Estimated by a model fitted to DFT

formula, symmetry, case, functional, remark, result
HfSiO4, I41/amd, "nearest-neighbor pair of an extra, interstitial Si atom and Zn on the Hf site", ML-HSE06, -, binding energy for E_F pinned at the valence band's top 2.26 eV
germanium, -, Al_Ge-Fe_i pair, ML-predicted HSE06, -, binding energy (positive if they attract) (Al_Ge(-1) + Fe_i(+1) → Al_Ge–Fe_i(0)) 0.55 eV
wurtzite AlN, -, 1NN complex of Ga on the Al sublattice with one Ag atom in place of a host Al atom, ML-predicted HSE06, shallow levels aren't counted, "+1/0 level, VBM-referenced 0.39 eV"
wurtzite BeO, -, F_O-Hf_Be complex, ML-HSE06, -, stabilization energy of the pair in F_O(-1) + Hf_Be(-2) → F_O–Hf_Be(-3) 3.66 eV
garnet Y3Al5O12, -, Mo on interstitial sites [+2], estimated r2SCAN, -, migration barrier 1.23 eV
hexagonal GaN, -, complex of the Mo-on-Ga substitution and a single C atom replacing Ga at nearest-neighbour separation, ML-estimated HSE06, -, energy gain upon C_Ga(+1) + Mo_Ga(+1) → C_Ga–Mo_Ga(+2) 0.33 eV
alpha-quartz SiO2, -, As on Si's site next to interstitial C, ML-HSE06, shallow levels aren't counted, (+1/0) level measured from the valence band maximum 3.79 eV
4H-SiC, -, Co_i^+3, estimated HSE06, -, kinetic barrier to long-range diffusion 3.12 eV
zinc-blende GaP, -, interstitial Hf with charge 0, ML-estimated r2SCAN, -, rate-limiting migration barrier 1.68 eV
baddeleyite (ZrO2), -, single Cr interstitial as a nearest neighbour of substitutional Sb on the Zr site, ML-estimated HSE06, -, binding energy (positive if they attract) (Fermi level at mid-gap) -0.08 eV
rutile SnO2, P42/mnm, Al_Sn-Be_Sn complex, surrogate HSE06, shallow levels aren't counted, transition level for -1/-2 relative to the VBM 1.67 eV
m-HfO2, -, nearest-neighbour configuration of W occupying one Hf site and Cu at an interstitial site, surrogate HSE06, -, fixed-charge binding energy (q = +4) -0.71 eV
bulk hexagonal BN, -, Y_B substitutional defect next to substitutional B on the N site, ML-estimated HSE06, -, complex binding energy with E_F at the valence band's top 3.13 eV
hexagonal La2O3, -, "Pd atom at an interstitial site, q = +2", ML-r2SCAN, -, rate-limiting migration barrier 1.52 eV
bixbyite Y2O3, -, substitutional sulfur on the oxygen sublattice next to an O_i interstitial, estimated HSE06, -, energy released by the reaction S_O(+2) + O_i(0) → S_O–O_i(+2) 3.55 eV
cubic BAs, F-43m, Ag on B's site next to a vacancy of B, ML-HSE06, -, binding energy (positive if they attract) (Ag_B(0) + v_B(0) → Ag_B–v_B(0)) 1.65 eV
HfZrO4, Pc, "complex of In on the Zr sublattice and a single Ag atom replacing Zr at nearest-neighbour separation, an ordered alloy", estimated HSE06, shallow levels aren't counted, -3/-4 level relative to the VBM 2.05 eV
β-Si3N4, -, Na_i defect adjacent to a single Li atom replacing Si, estimated HSE06, shallow levels aren't counted, transition level for +1/0 relative to the VBM 0.22 eV
Al2O3, -, "Ta interstitial in charge state +2, θ-phase", ML-predicted r2SCAN, -, migration barrier 1.48 eV
GaAs, F-43m, "Re(i) [0], zinc-blende", estimated HSE06, -, rate-limiting migration barrier 1.05 eV
diamond cubic Si, -, As occupying one Si site immediately neighbouring a single Mn interstitial, ML-predicted HSE06, -, fixed-charge binding energy for As_Si(+1) + Mn_i(0) + e⁻ → As_Si–Mn_i(0) 0.36 eV
β-Ga2O3, -, single Sn atom replacing Ga adjacent to Y at a site normally held by Ga, estimated HSE06, -, "binding energy, neutral complex from neutral partners -0.03 eV"
CuAu-I ordered InGaAs2, P-4m2, "Be on Ga's site next to Zr on In's site, an ordered alloy", ML-HSE06, -, binding energy in the neutral charge state 0.88 eV
bixbyite In2O3, Ia-3, Be on In's site next to Ge on In's site, ML-HSE06, -, "energy lowering upon pairing, Be_In(-1) + Ge_In(+1) → Be_In–Ge_In(0) 0.44 eV"